Estimated by a model fitted to DFT

Sr on Si's site next to interstitial N in c-Si was studied in ML-predicted HSE06 (remark: shallow levels aren't counted), where its thermodynamic 0/-1 level above the valence band equals 0.81 eV.
Within ML-HSE06, Ga on B's site next to interstitial Cu in c-BN is found to have a pair binding energy (Ga_B(0) + Cu_i(+2) → Ga_B–Cu_i(+2)) of 0.21 eV.
One Na atom in place of a host Si atom immediately neighbouring one O atom in an interstitial position in alpha-quartz SiO2 in P3221 was studied in estimated HSE06 (remark: shallow levels aren't counted), where its thermodynamic charge transition level (-2/-3) from the valence band equals 4.98 eV.
Within surrogate HSE06, Cd substituting for La next to the La interstitial in rhombohedral LaAlO3 is found to have a pair binding energy (Cd_La(-1) + La_i(+3) → Cd_La–La_i(+2)) of 1.51 eV.
Within ML-estimated HSE06, chlorine in place of one nitrogen atom paired with lithium in place of one gallium atom in wurtzite GaN is found to have a reaction energy gain for Cl_N(+2) + Li_Ga(-1) → Cl_N–Li_Ga(+1) of 2.12 eV.
Within surrogate HSE06, B on Si's site next to La on Si's site in beta-Si3N4 is found to have a binding energy (positive if they attract) (between neutral defects) of 1.6 eV.
Within ML-r2SCAN, Zr on the C site paired with a C vacancy carrying total charge 0 in C in Fd-3m (diamond-cubic) is found to have a migration enthalpy of 9.45 eV.
Within ML-estimated HSE06, one Ge atom in place of a host Zr atom directly beside a single Li atom replacing Zr in m-ZrO2 (remark: shallow levels aren't counted) is found to have a ε(-1/-3) measured down from the conduction band edge of 3.34 eV.
Within surrogate r2SCAN, the 0 state of the Ni interstitial in In2O3 in Ia-3 (bixbyite) is found to have an activation energy for migration of 0.93 eV.
A nearest-neighbor pair of a N_i interstitial and substitutional iodine on the silicon sublattice in 3C-SiC in F-43m was studied in estimated HSE06, where its binding energy in the neutral charge state equals 1.69 eV.
Within estimated HSE06, the H interstitial and Na substituting for Ti side by side in anatase TiO2 in I41/amd is found to have a binding energy at E_F = the host's own trapped hole's level of 0.2 eV.
Within estimated HSE06, a complex of a C_i interstitial and a lithium atom at an interstitial site in rutile SnO2 is found to have a complex binding energy for total charge +5 of -1.09 eV.
Within estimated HSE06, one Al atom in place of a host Hf atom next to the Re_Zr substitutional defect in Hf0.5Zr0.5O2 in hafnia's polar orthorhombic form, with Hf and Zr in alternate (001) planes (remark: shallow levels aren't counted) is found to have a ε(-4/-5) above the valence band maximum of 5.52 eV.
Within ML-predicted HSE06, Se at a site normally held by O as a nearest neighbour of the Zr-on-La substitution in hexagonal La2O3 is found to have a complex binding energy for total charge +1 of 0.7 eV.
Within ML-predicted HSE06, the Al_Cu-Y_Cu complex in Cu2O in Pn-3m is found to have a binding energy with pair and constituents neutral of -1.16 eV.
Diffusing Ta interstitials in the +1 charge state in wurtzite AlN was studied in surrogate HSE06, where its energy barrier for diffusion (excluding formation) equals 1.94 eV.
Within ML-estimated HSE06, P on Zn's site next to Sn on Zn's site in ZnTe in F-43m (remark: shallow levels aren't counted) is found to have a transition level for +1/-1 relative to the VBM of 1.28 eV.
A Nb_Ga substitution next to an extra, interstitial F atom in monoclinic Ga2O3 was studied in ML-estimated HSE06 (remark: shallow levels aren't counted), where its distance of the +2/+1 level below the conduction band equals 3.81 eV.
Within estimated HSE06, Li on Al's site next to interstitial N in alpha-Al2O3 (remark: shallow levels aren't counted) is found to have a position of the -1/-2 level above the VBM of 4.05 eV.
Within surrogate HSE06, Y replacing a Hf atom beside Cd substituting for Hf in monoclinic HfO2 (remark: shallow levels aren't counted) is found to have a E_C − ε(0/-1) of 4.89 eV.
Within ML-estimated r2SCAN, interstitially diffusing H with charge -1 in tetragonal SrTiO3 is found to have a migration energy of 1.08 eV.
Mobile interstitial S, q = -2 in GeO2 in P42/mnm (rutile) was studied in ML-HSE06, where its activation energy for migration equals 0.71 eV.
Zr occupying one Ga site as a nearest neighbour of an interstitial Li atom in zinc-blende GaAs was studied in ML-predicted HSE06, where its binding energy for Zr_Ga(+1) + Li_i(+1) → Zr_Ga–Li_i(+2) equals -0.26 eV.
The nearest-neighbour configuration of the Al-on-Mo substitution and substitutional W on the Mo site in bulk 2H-MoS2 was studied in estimated HSE06, where its reaction energy gain for Al_Mo(-1) + W_Mo(0) → Al_Mo–W_Mo(-1) equals -0.12 eV.
Within ML-estimated HSE06, the first-neighbour pair formed by Fe occupying one In site and one N atom in place of a host O atom in InGaZnO4 in P2/m (an ordered alloy) is found to have a binding energy of the complex formed via Fe_In(0) + N_O(-1) → Fe_In–N_O(-1) of 0.04 eV.
Mobile interstitial Sn carrying total charge +4 in ZnS (zinc-blende) was studied in estimated r2SCAN, where its long-range migration barrier equals 1.9 eV.
A complex of an O_Ge substitution and a P_Ge substitution in germanium was studied in ML-predicted HSE06 (remark: shallow levels aren't counted), where its location of ε(0/-1) above the valence band edge equals 0.52 eV.
Cr atom at an interstitial site with charge +2 in CaF2 (fluorite-type) was studied in ML-r2SCAN, where its migration barrier equals 2.06 eV.
Within ML-predicted r2SCAN, the interstitial Br atom [-1] in BAs (zinc-blende) is found to have a diffusion barrier of 1.55 eV.
The Cl_O-Nb_Be complex in wurtzite BeO in P63mc was studied in surrogate HSE06 (remark: shallow levels aren't counted), where its ε(+4/+3) − E_V equals 1.92 eV.
The As_Zn-Sn_Zn pair in zinc-blende ZnSe was studied in estimated HSE06, where its binding energy with the Fermi level at the valence band's top equals -0.48 eV.
The As_O-S_O complex in wurtzite ZnO was studied in ML-HSE06 (remark: shallow levels aren't counted), where its thermodynamic 0/-1 level above the valence band equals 1.82 eV.